Crystal, Space group, Case, Theory, Remark, (0/-) CTL above the VBM [eV]
Cu2HgSiS4, #31, N atom occupying a S lattice site, ML-r2SCAN with HSE06 band edges, further charges may be stable, 0.49